Estimated by a model fitted to DFT

We ran estimated HSE06 on interstitial Fe beside the Zr vacancy in m-ZrO2 and found that its reaction energy gain for v_Zr(-2) + Fe_i(+1) → v_Zr–Fe_i(-1) is 4.6 eV. When a complex of Sb on the Ge sublattice and a single Nb atom replacing Ge at nearest-neighbour separation in rutile GeO2 is calculated with ML-estimated HSE06, the binding energy associated with Nb_Ge(+1) + Sb_Ge(+1) + e⁻ → Nb_Ge–Sb_Ge(+1) is -0.21 eV. When an extra C atom between lattice sites with Ta at a site normally held by Si as its nearest neighbour in zircon-type HfSiO4 is calculated with surrogate HSE06, the binding energy (positive if they attract) (Ta_Si(+1) + C_i(+4) → Ta_Si–C_i(+5)) is -1.3 eV. When a nearest-neighbor pair of Ca substituting for In and substitutional As on the In sublattice in zinc-blende InP (F-43m) is calculated with estimated HSE06, the binding energy of the neutral pair is 1.39 eV. When a complex of silver replacing a gallium atom and nitrogen at an oxygen site in β-Ga2O3 is calculated with ML-HSE06, the binding energy associated with Ag_Ga(-1) + N_O(+1) → Ag_Ga–N_O(0) is 1.47 eV. We ran surrogate HSE06 on Zr on B's site next to interstitial H in zinc-blende BAs (remark: shallow levels aren't counted) and found that its thermodynamic charge transition level (+2/+1) from the valence band is 0.29 eV. When a Si_N substitution paired with substitutional Zr on the Ga sublattice in wurtzite GaN (P63mc) is calculated with surrogate HSE06 (remark: shallow levels aren't counted), the ε(+2/+1) measured down from the conduction band edge is 2.51 eV. We ran estimated HSE06 on magnesium in place of one gallium atom next to magnesium substituting for gallium in zinc-blende GaAs (remark: shallow levels aren't counted) and found that its energy of the -1/-2 transition below the conduction band bottom is 1.08 eV. We ran estimated HSE06 on a single La atom replacing Zr adjacent to a single W atom replacing Zr in HfZrO4 (Pc) (an ordered alloy) and found that its binding energy (positive if they attract) (La_Zr(-1) + W_Zr(-2) → La_Zr–W_Zr(-3)) is 0.01 eV. We ran estimated HSE06 on the nearest-neighbour pair of the H_i defect and Li occupying one Si site in quartz (SiO2) (P3221) (remark: shallow levels aren't counted) and found that its (0/-1) level measured from the valence band maximum is 2.58 eV. We ran ML-predicted HSE06 on an extra, interstitial C atom next to a K atom at an interstitial site in bixbyite In2O3 (Ia-3) and found that its charge-conserving binding energy for C_i(+2) + K_i(+1) → C_i–K_i(+3) is -0.38 eV. When the nearest-neighbour configuration of the Sb_Ga substitutional defect and In occupying one O site in InGaZnO4 (P2/m) (an ordered alloy) is calculated with ML-HSE06 (remark: shallow levels aren't counted), the thermodynamic charge transition level (+5/+3) from the valence band is 1.22 eV.